Estimated by a model fitted to DFT

Compound & Theory & Remark & W$_{sep}$ [J m-2] \\
\hline
hexagonal MoTe$_2$(0001)/ZnAl$_2$S$_4$(111) interface & ML-predicted r2SCAN+rVV10 & - & 0.6 \\
Im-3m Nb(110) on Fddd RuAl2(111) & ML-predicted r2SCAN+rVV10 & this method failed a lab check: work of separation & 3.1 \\
NiAl(110) in contact with CeO$_2$(110) (fluorite structure) & ML-predicted r2SCAN+rVV10 & this method failed a lab check: a work of adhesion's change between two substrates & 1.5 \\
In(101) in contact with OsO$_2$(110) (rutile structure) & ML-predicted r2SCAN+rVV10 & this method has passed no lab check, and failed one on pairs that react & 1.7 \\
HgCdO$_2$(010)/YCuS$_2$(100) interface & ML-predicted r2SCAN+rVV10 & - & 1.3 \\
Ta$_2$Ni(211)/SiO$_2$(110) [I$\bar{4}$2d] interface & ML-predicted r2SCAN+rVV10 & this method failed a lab check: work of separation & 2.9 \\
HoMg(100)/SrZn$_2$As$_2$(10$\bar{1}$1) interface & ML-predicted r2SCAN+rVV10 & this method failed a lab check: work of separation & 1.7 \\
Pt$_3$Ge$_2$(100)/NbGa$_3$(101) interface & ML-predicted r2SCAN+rVV10 & - & 3.1 \\